Estimated by a model fitted to DFT

compound  case  theory  remark  -1/-2 level relative to the VBM [eV]
baddeleyite-type HfO2  P at a site normally held by Hf in the first coordination shell of Cr at an interstitial site  ML-estimated HSE06  shallow levels aren't counted  4.74